{"formula": "GaNi2Ti(111) surface", "sg": "Fm-3m, #225", "xc": "ML-r2SCAN", "workfunction [eV]": 4.6}